| Compound | Space group | Functional | Direct absorption at 589 nm [per μm] |
|---|---|---|---|
| PdGeSe3 | Pnma | ML-r2SCAN+rVV10 shifted to the HSE06 gap | 9 |
| CsAs4O6F | P6/mmm | ML-r2SCAN+rVV10 shifted to the HSE06 gap | 0 |
| K3NaTl2Cl6 | P-43m | ML-r2SCAN+rVV10 shifted to the HSE06 gap | 0 |
| CaMoP2O7 | P-1 | ML-r2SCAN+U shifted to the HSE06 gap | 0 |
| Cs2CaCd2S4 | C2/m | ML-r2SCAN+rVV10 shifted to the HSE06 gap | 0 |
| CaMg2O3(O2) | F-43m | ML-r2SCAN+U shifted to the HSE06 gap | 0 |
| Cu2SiOS2 | Imm2 | ML-r2SCAN shifted to the HSE06 gap | 1 |
| Li2CeAg2Se4 | C2/m | ML-r2SCAN+rVV10 shifted to the HSE06 gap | 14 |
| AcLa2Lu2CrO11 | P1 | ML-r2SCAN+U shifted to the HSE06 gap | 18 |
| Ba2Na2LiAgF12 | C2/m | ML-r2SCAN shifted to the HSE06 gap | 0 |
| Sr3LaInW2O12 | I222 | ML-r2SCAN shifted to the HSE06 gap | 0 |
| Ni2Cu(GaO3)2 | P21/c | ML-r2SCAN shifted to the HSE06 gap | 0 |